This document contains no calculations or measurements, only machine-learned estimates of what each named method would give. Some random noise has been added.

The estimated HSE06 result for the binding energy (positive if they attract) (between neutral defects) of a defect pair of the Li interstitial and the H interstitial in theta-Al2O3 is about 0.8 eV.
Method: estimated HSE06; property: complex binding energy for neutral defects (energy released on pairing); structure: the V(O)–Sᵢ pair in α-quartz germanium dioxide (P3₁21); value: about 5.7 eV.
According to estimated HSE06, the E_bind for neutral pair from neutral constituents (energy released on pairing) for the Zn–Sr complex (Zn(i)–Sr(Ca)) in CaF2 (Fm-3m) equals about 0.9 eV.
Question: For the scandium-oxygen pair (Sc(i)–O(i)) in zinc-blende ZnS (No. 216), what is the binding energy (neutral pair from neutral constituents, isolated defects minus complex) in estimated HSE06? Answer: 5.07 eV.
Entry for an adsorbed sodium atom and antimony at a site normally held by S in adjacent positions in the ML WS2 lattice: estimated HSE06 neutral-pair binding energy = about 2.4 eV.
Within the estimated HSE06 approximation, the binding energy of the complex for neutral defects (> 0 is attractive) for interstitial C next to interstitial Ni in rutile SnO2 (P42/mnm) takes the value about 1.96 eV.
According to estimated HSE06, the E_bind (isolated defects minus complex) for neutral defects for Ta incorporated on the Ge sublattice adjacent to an interstitial Au atom in rutile GeO2 equals about 2.6 eV.
The estimated HSE06 number for the binding energy Eb (> 0 is attractive) for neutral pair from neutral constituents of a Co–La defect pair (Coᵢ–La(Al)) in 2H-AlN is about 0.2 eV.
